Machine-learning estimates:

ML-r²SCAN gives molybdenum nitride (Mo4N) [P-6m2] an energy of formation of -0.12 eV per atom.